Pd$_2$ThS$_4$ [#88] by ML-G0W0 with spin-orbit coupling -> estimated E$_{gap}$ 1.60 eV
ZnNi$_3$B$_4$O$_{10}$ [#1] by ML-HSE -> estimated E$_{gap}$ 5.21 eV
Zn6OSe5 [P63/mcm] by ML-HSE -> estimated E$_{gap}$ 1.50 eV
CaAl4CuGe2O12 [C2/c] by ML-HSE -> estimated E$_{gap}$ 4.04 eV
(N$_2$Se$_2$S)(CF$_3$SO$_3$) [#14] by ML-HSE -> estimated E$_{gap}$ 2.21 eV
CaLa$_2$B$_{10}$O$_{19}$ (lanthanum calcium borate) [#5] by ML-HSE -> estimated E$_{gap}$ 7.36 eV
laitakarite (Bi$_4$Se$_2$S) by ML-HSE -> estimated E$_{gap}$ 0.00 eV
AgBiF4 [I41md] by ML-HSE -> estimated E$_{gap}$ 4.60 eV
Ag$_2$TaNbO$_6$ [#146] by ML-HSE -> estimated E$_{gap}$ 3.47 eV
ZnBa3Ta4O14 [R-3m] by ML-HSE -> estimated E$_{gap}$ 4.31 eV
Sn(NO$_3$)$_4$ [#14] by ML-HSE -> estimated E$_{gap}$ 4.98 eV
Ag3NbO4 [P4122] by ML-HSE -> estimated E$_{gap}$ 2.27 eV
ThZrF$_8$ [#14] by ML-HSE -> estimated E$_{gap}$ 8.20 eV
Ra$_4$FeRuO$_8$ [#65] by ML-HSE -> estimated E$_{gap}$ 2.21 eV
NbW$_2$P$_5$Cl [#164] by ML-HSE06+D3 -> estimated E$_{gap}$ 0.00 eV
Ba$_4$TiMn$_3$O$_9$ [#2] by ML-HSE -> estimated E$_{gap}$ 2.95 eV
SrPbGa [#156] by ML-HSE -> estimated E$_{gap}$ 0.00 eV
CaTaHgSbS$_2$ [#156] by ML-HSE -> estimated E$_{gap}$ 0.00 eV
RbMgScTe$_3$ [#11] by ML-HSE -> estimated E$_{gap}$ 1.89 eV
ZrTaS$_4$ [#12] by ML-HSE -> estimated E$_{gap}$ 0.00 eV
Rb$_2$Sb$_4$O$_{11}$ [#156] by ML-HSE -> estimated E$_{gap}$ 3.46 eV
KBe$_4$AsP$_2$ [#166] by ML-HSE -> estimated E$_{gap}$ 1.18 eV
Mn$_2$NiPt$_9$ [#123] by ML-HSE -> estimated E$_{gap}$ 0.00 eV
C12H10P2O4SZn [C2/c] by ML-HSE -> estimated E$_{gap}$ 4.12 eV